crystal & symmetry & functional & mh* [m0] \\
\hline
Cd4ZnBe3S8 & P1 & ML-r2SCAN+rVV10 & 1.01 \\